Machine-learning estimates for materials that may not exist.

ML-r2SCAN with HSE06 band edges predicts that WN on an In$_{2}$AsP(110) substrate (remark: this method failed a lab check) has a barrier height Φ$_{Bn}$ of -0.3 eV.

ML-r2SCAN with HSE06 band edges gives Ta$_{5}$B$_{6}$ on an AlN(000$\bar{1}$) substrate (remark: this method failed a lab check) a barrier height Φ$_{Bn}$ of 2.2 eV.